Estimates from a network trained on simulations (not simulated directly):

At the ML-DFT (r2SCAN) level, Y5Al6Zn3Ga4Ru2 (C2/m) shows an estimated band gap of 0.0 eV. At the ML-DD-RSH-CAM level, interstitial Ag in LaAgOS (Pcca) (remark: further charges may be stable) shows a transition level above valence band (0/-1) of 2.9 eV. According to an ML model of a dielectric-dependent hybrid + SOC, β-Al1.25In0.25Ga0.5O3/β-AlIn0.25Ga0.75O3 on β-Ga2O3(001) (remark: this method failed a lab check) has an electron barrier from the first layer into the second of -0.1 eV. At the ML-HSE06 + SOC level, AlAs0.125Sb0.875/AlP0.75Sb0.25 on GaAs(001) (remark: this method failed a lab check) shows an electron barrier from the first layer into the second of -0.1 eV.